Compound & Space group & Case & Functional & Result \\
\hline
Sr$_3$P$_4$ & Fdd2, No. 43 & at 300 K & ML-r²SCAN+rVV10 & isotopically pure κ$_{ph}$ 2.67 W/mK \\
NaLaTeO & R3m & temperature: 300 & ML-r²SCAN+rVV10 & κ$_L$ (avg., isotopically pure, 300 K, r2SCAN-BTE) 3.05 W/mK \\
Ca2Ta2O7 & C2/m & at 300 K & ML-DFT (r2SCAN) & isotopically pure κ$_{ph}$ 4.9 W/mK \\
Sr$_3$Fe$_2$O$_5$Te & P4/mmm, No. 123 & at 300 K & ML-DFT (r2SCAN) & isotopically pure κ$_{ph}$ 3.4 W/mK \\
ZnCd$_3$Se$_4$ & Pmc2$_1$, No. 26 & at 300 K & ML-r²SCAN+rVV10 & isotopically pure κ$_{ph}$ 4.2 W/mK \\
Hg3BrOF3 & P4 & at 300 K & ML-DFT (r2SCAN) & isotopically pure κ$_{ph}$ 0.83 W/mK \\
SrLa2S2F4 & Pnnm & at 300 K & ML-DFT (r2SCAN) & isotopically pure κ$_{ph}$ 2.49 W/mK \\
Cs9InBi4Te10 & Pnma & at 300 K & ML-r²SCAN+rVV10 & isotopically pure κ$_{ph}$ 0.240 W/mK \\
FrKMgBr$_2$Cl$_2$ & Pmc2$_1$, No. 26 & temperature: 300 & ML-DFT (r2SCAN) & κ$_L$ (avg., isotopically pure, 300 K, r2SCAN-BTE) 0.48 W/mK \\
ZnBeSe2 & P3m1 & temperature: 300 & ML-r²SCAN+rVV10 & κ$_L$ (avg., isotopically pure, 300 K, r2SCAN-BTE) 25.1 W/mK \\
C$_2$H$_4$LiN$_5$O$_6$ & C2/c, No. 15 & at 300 K & ML-r²SCAN+rVV10 & isotopically pure κ$_{ph}$ 1.88 W/mK \\
CsPrTe$_4$ & P4/nbm, No. 125 & at 300 K & ML-r²SCAN+rVV10 & isotopically pure κ$_{ph}$ 1.09 W/mK \\
Mg15Sb4As6O40 & P21/c & at 300 K & ML-DFT (r2SCAN) & isotopically pure κ$_{ph}$ 8.0 W/mK \\
DyGdO2S & P3m1 & temperature: 300 & ML-DFT (r2SCAN) & κ$_L$ (avg., isotopically pure, 300 K, r2SCAN-BTE) 13.9 W/mK \\
MgBeSe$_2$ & Pmn2$_1$, No. 31 & - & ML-r²SCAN+rVV10 & κ$_L$ (avg., isotopically pure, 300 K, r2SCAN-BTE) 20.1 W/mK \\
Bi4MgTe7 & P-3m1 & at 300 K & ML-r²SCAN+rVV10 & isotopically pure κ$_{ph}$ 1.32 W/mK \\